Machine-learning estimates for materials that may not exist (not simulated directly)

crystal; space group; case; theory; remark; result
Zr4Co3Ru; P-3m1; -; ML-DFT (r2SCAN); -; shear modulus μ 69 GPa
CoAl(110) on NaCl(110) (rock salt structure); -; -; ML-r2SCAN+rVV10; this method failed a lab check; reversible work per unit area to separate the interface into two free surfaces 0.5 J/m2
ZnRhWO7; P21/c; -; ML-r2SCAN+rVV10; -; ΔH_f -1.5 eV/atom
monolayer molybdenum disulfide–Zr0.7Zn0.3O1.24N0.31 interface; -; -; ML-r2SCAN with hybrid band edges; "a learned potential made the glass; this method failed a lab check"; CBO (barrier for electrons) 1.9 eV
DyYSb2; R-3m; -; ML-DFT (r2SCAN); -; bulk resistivity at room temperature 23 μΩ·cm
PtSiSb; Pbca; tellurium substitutional on antimony; ML-hybrid DFT (HSE06); further charges may be stable; charge-state transition level (+1/0) referenced to the VBM 0.3 eV
SrAcAgS3; Cmcm; -; ML-r2SCAN and r2SCAN+rVV10; -; ε_inf 5.5
TiIr on AlN(000-1); -; -; ML-DFT (r2SCAN); -; interfacial energy 2.0 J/m2
Ce4Pu3O12; P-1; -; ML-r2SCAN+U; -; estimated band gap 0.0 eV
LaPtGe2; P21/m; -; ML-DFT (r2SCAN); -; ΔH_f -1.0 eV/atom
rhenium(0001)–monolayer MoSi2N4 interface; -; -; ML-r2SCAN+rVV10; -; ideal work of separation (unrelaxed) 0.5 J/m2
MgBe7C8O24; Imm2; -; ML-hybrid DFT (HSE06); -; ε_inf 2.4
InAgIrRh2; Aea2; (100) surface; ML-DFT (r2SCAN); -; E_surf 1.4 J/m2
Be4ZrN4; P4/nbm; -; ML-DFT (r2SCAN); -; bulk modulus 199 GPa
tin(IV) fluoride (001) deposited on silver indium oxide (01-12); -; -; ML-r2SCAN+rVV10 with HSE06 band edges; -; band offset VBM(SnF4) − VBM(AgInO2) -4.8 eV
P63/mmc AuSn(0001) on I-42m Cu2HgSiTe4(001); -; -; ML-r2SCAN+rVV10 with HSE06 band edges; this method failed a lab check; Schottky barrier Φ_n 0.1 eV